Estimated by a model fitted to DFT

When diffusing Si interstitials, q = -2 in fluorite CaF2 is calculated with estimated r2SCAN, the migration energy is 1 eV. When the -1 state of the Sb interstitial in zinc-blende AlAs is calculated with ML-HSE06, the kinetic barrier to long-range diffusion is 1.1 eV. We ran ML-predicted r2SCAN on As on O moving with a neighbouring V_O, q = -1 in Y2O3 (bixbyite) and found that its migration enthalpy is 2.81 eV. When the Bi_C-F_i complex in 4H-SiC [P63mc] is calculated with estimated HSE06, the pair binding energy at total charge +2 is 0.5 eV. We ran ML-predicted HSE06 on a gallium atom occupying a tin site next to strontium in place of one tin atom in rutile SnO2 (remark: shallow levels aren't counted) and found that its ε(-1/-2) measured down from the conduction band edge is 1.31 eV. When the Ti-on-Ge substitution immediately neighbouring substitutional Hf on the Ge site in quartz-type GeO2 is calculated with ML-estimated HSE06 (remark: shallow levels aren't counted), the ε(+1/0) measured down from the conduction band edge is 4.88 eV. When Co_int carrying total charge +3 in monoclinic HfO2 is calculated with ML-predicted HSE06, the diffusion barrier is 3.81 eV. When zinc replacing a germanium atom paired with a hydrogen interstitial in SiGe, ordered as zinc blende (the real alloy is random) is calculated with estimated HSE06, the fixed-charge binding energy for Zn_Ge(-2) + H_i(+1) → Zn_Ge–H_i(-1) is 1.21 eV. We ran ML-HSE06 on an extra Cr atom between lattice sites as a nearest neighbour of the Sn-on-C substitution in diamond (C) and found that its binding energy of the pair in charge state +1 is 0.69 eV. We ran ML-predicted HSE06 on C at a site normally held by O paired with substitutional Fe on the Hf site at nearest-neighbour distance in HfSiO4 [I41/amd] (remark: shallow levels aren't counted) and found that its +2/+1 charge-state transition energy above the VBM is 2.87 eV. We ran ML-estimated HSE06 on Mg on the W sublattice directly beside a single Sc atom replacing W in 2H-WSe2 [P63/mmc] and found that its association energy for Mg_W(0) + Sc_W(-1) → Mg_W–Sc_W(-1) is 0.89 eV. We ran surrogate HSE06 on substitutional O on the Al site as a nearest neighbour of the As_O substitutional defect in rhombohedral LaAlO3 [R-3c] (remark: shallow levels aren't counted) and found that its transition level below conduction band (+2/+1) is 3.21 eV.